Learned estimates of DFT results for materials that may not exist.

When glassy Si0.77Ba0.23O1.77 is calculated with ML-r2SCAN with HSE06's shift (remark: a learned potential made the glass; this method failed a lab check), the estimated optical band gap (Tauc) is 6.34 eV.
We ran ML-r2SCAN with HSE06's shift on glassy La0.5Si0.31Zr0.19O1.75 (remark: a learned potential made the glass; this method failed a lab check) and found that its estimated optical band gap (Tauc) is 5.63 eV.
We ran ML-r2SCAN with HSE06's shift on glassy Ca29Sb28Te43 (remark: a learned potential made the glass; this method failed a lab check) and found that its estimated optical band gap (Tauc) is 1.35 eV.
When glassy Sb14Se22Si52Te12 is calculated with ML-r2SCAN with HSE06's shift (remark: a learned potential made the glass; this method failed a lab check), the estimated optical band gap (Tauc) is 1.04 eV.
We ran ML-r2SCAN with HSE06's shift on glassy Hf0.87La0.07Si0.06OxNy (N/(N+O) = 0.5) (remark: a learned potential made the glass; this method failed a lab check) and found that its estimated optical band gap (Tauc) is 3.29 eV.
We ran ML-r2SCAN with HSE06's shift on glassy Si0.76Zn0.14B0.1OxNy (N/(N+O) = 0.47) (remark: a learned potential made the glass; this method failed a lab check) and found that its estimated optical band gap (Tauc) is 4.60 eV.
We ran ML-r2SCAN with HSE06's shift on glassy Sc0.64Al0.36O1.5 (remark: a learned potential made the glass; this method failed a lab check) and found that its estimated optical band gap (Tauc) is 5.63 eV.
When glassy La0.82Lu0.13B0.05O1.5 is calculated with ML-r2SCAN with HSE06's shift (remark: a learned potential made the glass; this method failed a lab check), the estimated optical band gap (Tauc) is 4.91 eV.